Surrogate-model predictions

Within estimated r²SCAN+rVV10, Zr<sub>3</sub>Te(110) deposited on Be(0001) is found to have an ideal work of separation of 3.5 J/m².
Ge<sub>2</sub>Sb<sub>2</sub>Te<sub>5</sub>(0001) deposited on SrO<sub>2</sub>(001) was studied in estimated r²SCAN+rVV10, where its ideal work of separation equals 0.28 J/m².
WTe<sub>2</sub>(001) deposited on ZrTe<sub>2</sub>(0001) was studied in estimated r²SCAN+rVV10, where its ideal work of separation equals 0.3 J/m².
InOF(100) deposited on LuTaO<sub>4</sub>(010) was studied in estimated r²SCAN+rVV10, where its ideal work of separation equals 1.09 J/m².